Approximate values from a learned model for possibly hypothetical materials (not calculations):

Calculations on Cs2Na3CuSb2 (R-3m) with ML-r2SCAN+rVV10 shifted to the HSE06 gap yield a refractive index at 589 nm (across c) of 3.33.

With ML-r2SCAN+U shifted to the HSE06 gap, we obtain for VMg$_3$Br$_8$ (#166) a refractive index at 589 nm (across c) of 1.87.

Calculations on ZrLiNaCl$_6$ (#163) with ML-r2SCAN+rVV10 shifted to the HSE06 gap yield a refractive index at 589 nm (across c) of 1.85.

Calculations on delafossite-type CuNdO$_2$ with ML-r2SCAN shifted to the HSE06 gap yield a refractive index at 589 nm (across c) of 2.19.